Output of a DFT surrogate for possibly hypothetical materials (not first-principles results)

With ML-r²SCAN+rVV10, we obtain for Mg₂SiO₄(101) [Pnma] grown on BaO(100) [Fm3̄m] a dipole-induced potential shift at the interface of 0.83 eV.
Calculations on ScB₂(112̄0) [P6/mmm] grown on LiBr(110) [Fm3̄m], coincidence cell 2 with ML-r²SCAN+rVV10 yield a dipole-induced potential shift at the interface of 0.14 eV.
Calculations on CaS(100) [Fm3̄m] grown on Sb₂Te₃(0001) [R3̄m] with ML-r²SCAN+rVV10 yield a dipole-induced potential shift at the interface of -0.18 eV.
Calculations on Rb₃AuO(110) [Pm3̄m] grown on KYS₂(101̄1) [R3̄m] with ML-r²SCAN+rVV10 yield a dipole-induced potential shift at the interface of -1.33 eV.
Calculations on K(110) [Im3̄m] grown on BaBiO₃(101̄) [C2/m] with ML-r²SCAN+rVV10 yield a dipole-induced potential shift at the interface of -2.00 eV.
Calculations on TiSb₂(112) [I4/mcm] grown on SnO₂(100) [P4₂/mnm] with ML-r²SCAN+rVV10 yield a dipole-induced potential shift at the interface of -1.38 eV.
Calculations on P63/mmc ScAl3C3(10-10) on P-3m1 CaMg2Sb2(0001) with ML-r²SCAN+rVV10 yield a dipole-induced potential shift at the interface of 0.41 eV.
Calculations on MgSb₂O₆(100) [P4₂/mnm] grown on MgSiAs₂(101) [I4̄2d], coincidence cell 2 with ML-r²SCAN+rVV10 yield a dipole-induced potential shift at the interface of 1.44 eV.
Calculations on I41md NbAs(001) on R-3c Ba3W2O9(01-12) with ML-r²SCAN+rVV10 yield a dipole-induced potential shift at the interface of 1.09 eV.
With ML-r²SCAN+rVV10, we obtain for Ti₄O₅(101) [I4/m] grown on BaNb₂O₆(010) [C222₁] a dipole-induced potential shift at the interface of -0.46 eV.
Calculations on PtSi(101) [Pnma] grown on HfO₂(001) [P4₂/nmc] with ML-r²SCAN+rVV10 yield a dipole-induced potential shift at the interface of 0.59 eV.
Calculations on I-4 ZnGa2Te4(100) on Pnma Sr2Ge(001) with ML-r²SCAN+rVV10 yield a dipole-induced potential shift at the interface of 2.43 eV.
Calculations on MgAl₂Se₄(0001) [R3̄m] grown on Ge(100) [Fd3̄m] with ML-r²SCAN+rVV10 yield a dipole-induced potential shift at the interface of -0.34 eV.
Calculations on MgTe₂O₅(110) [Pbcn] grown on Li₃TaO₄(001) [C2/c] with ML-r²SCAN+rVV10 yield a dipole-induced potential shift at the interface of 0.24 eV.
With ML-r²SCAN+rVV10, we obtain for PbCl₂(001) [Pnma] grown on TaON(100) [P2₁/c], coincidence cell 2 a dipole-induced potential shift at the interface of -0.86 eV.
With ML-r²SCAN+rVV10, we obtain for InSe(0001) [P6̄m2] grown on ZnSnF₆(011̄2) [R3̄] a dipole-induced potential shift at the interface of -0.25 eV.
Calculations on YOF(0001) [R3̄m] grown on Bi₂Te₂S(0001) [R3̄m] with ML-r²SCAN+rVV10 yield a dipole-induced potential shift at the interface of 0.05 eV.
With ML-r²SCAN+rVV10, we obtain for Ga₂O₃(0001) [R3̄c] grown on Lu₂SiO₅(201̄) [C2/c] a dipole-induced potential shift at the interface of 0.09 eV.
Calculations on Co₂FeAl(110) [Fm3̄m] grown on PbTiO₃(100) [P4mm] with ML-r²SCAN+rVV10 yield a dipole-induced potential shift at the interface of 0.83 eV.
Calculations on PdGe(101) [Pnma] grown on NaInSe₂(101̄4) [R3̄m] with ML-r²SCAN+rVV10 yield a dipole-induced potential shift at the interface of 0.69 eV.
With ML-r²SCAN+rVV10, we obtain for I-42d CuAlSe2(110) on Cc Cu2SiS3(010) a dipole-induced potential shift at the interface of -0.27 eV.
With ML-r²SCAN+rVV10, we obtain for LaCuOSe(102) [P4/nmm] grown on CdP₂(100) [Pna2₁] a dipole-induced potential shift at the interface of -0.42 eV.
Calculations on Ag(110) [Fm3̄m] grown on MgGeN₂(100) [Pna2₁] with ML-r²SCAN+rVV10 yield a dipole-induced potential shift at the interface of -0.22 eV.
With ML-r²SCAN+rVV10, we obtain for NaCl(100) [Fm3̄m] grown on SrTiO₃(100) [Pm3̄m], coincidence cell 4 a dipole-induced potential shift at the interface of 0.21 eV.